Estimates, from a fitted model

Columns: ML-estimated bulk modulus B [GPa]; ML-estimated Debye temperature Θ_D [K]
Rb2CaO2 = 41.5 263
Co₀.₈Mn₀.₂ (Fm3̄m) = 156 445
Fe0.8W0.2Te2 = 60 237
Co₀.₉₅Ni₀.₀₅ = 187 455
SiIr₀.₁₀₁₇C₀.₉₁₅₃B₀.₀₁₅ = 196 818
MnNiP = 131 413
EuSi₀.₂₄B₀.₂₄Pd₃ = 125 221
C₃Sc₇ = 88 445